Surrogate-model predictions

surrogate HSE06 run on polar orthorhombic HfO2, Be_Hf-N_i pair finished: binding energy (positive if they attract) (Be_Hf(-2) + N_i(0) → Be_Hf–N_i(-2)) = 0.89 eV
surrogate HSE06 run on InGaZnO4 (space group P2/m), P at a Ga site beside a Na atom occupying a Ga site, an ordered alloy finished: binding energy (positive if they attract) (between neutral defects) = 5.85 eV